| formula | space group | functional | largest spin magnetic moment in an atom-centered sphere [μ_B] |
|---|---|---|---|
| BaCoGa3 | Pm-3m, No. 221 | ML-r2SCAN | 0.83 |